| compound | method | γ_int [J/m2] |
|---|---|---|
| SiGe(110)–V3Ge interface | ML-r²SCAN | 0.84 |
| CdSe(0001)–TiRh3 interface | ML-r²SCAN | 0.60 |